The Ge_Ti + Ti_Ge antisite pair in GaTi2Ge2 (I4/mmm) (charge: 0) was studied in ML-DFT (r2SCAN), where its energy to exchange two nearby atoms equals 2.57 eV. Within ML-r²SCAN+U+rVV10, C2H7FeO8Mn(010) surface (P21/c) (from the bulk band edges) is found to have an ionization energy of 5.08 eV. Within ML-DFT (PBEsol), Pd8Pt2Ga(201) surface (C2/m) is found to have a work function of 5.15 eV. P63mc ZnO(11-20) on P212121 Ag2GeO3(001) was studied in ML-r²SCAN+rVV10 with HSE06 band edges, where its valence offset (film less substrate) equals -0.59 eV. Mn6RuSn (P4/m) was studied in ML-DFT (r2SCAN), where its plasma frequency equals 2.89 eV. amorphous Hf0.04Sb0.27Se0.69 was studied in ML-r²SCAN+rVV10 (remark: a learned potential made the glass), where its density equals 5.16 g/cm³. Within ML-DFT (r2SCAN), ordered GeTe0.8S1.2 (I41/amd) is found to have a mean electron mass of 0.85 m_e. Within ML-r²SCAN with HSE06's shift, amorphous P48Ti31Al21 oxide (remark: a learned potential made the glass; this method failed a lab check) is found to have an estimated Tauc gap of 4.34 eV. Within ML-r²SCAN+rVV10, Li7TaO6 (P1) is found to have a mean lattice thermal conductivity with one isotope of each element at 300 K by the Boltzmann equation in r2SCAN of 3.5 W/(m K). Within ML-DFT (r2SCAN), a crystalline AuRu electrode on a-ZrO2, interfacial oxygen 4.5 nm⁻² (remark: a learned potential made the glass; this method failed a lab check) is found to have an effective work function of 5.52 eV. Within ML-r²SCAN+rVV10, Ca2Ga4BN4(11-20) surface (R3m) is found to have a surface energy of 1.27 J/m2. Within ML-DFT (r2SCAN), amorphous Te30Sc30Ti20Si20 oxide (remark: a learned potential made the glass) is found to have a static dielectric constant of 15.2. Within ML-DFT (r2SCAN), Y8GaFe7O24(110) surface (P1) (from the bulk band edges) is found to have an ionization energy of 5.15 eV. amorphous Ge0.12As0.15Te0.27S0.46 was studied in ML-r²SCAN+D3 (remark: a learned potential made the glass), where its formation energy equals -0.07 eV/atom. the ZrPt3/diamond(110) metal-semiconductor junction was studied in ML-r²SCAN with HSE06 band edges (remark: this method failed a lab check), where its electron barrier equals 4.22 eV. Within ML-DFT (r2SCAN), amorphous Si0.5La0.5O1.75 (remark: a learned potential made the glass) is found to have a formation energy of -3.37 eV/atom.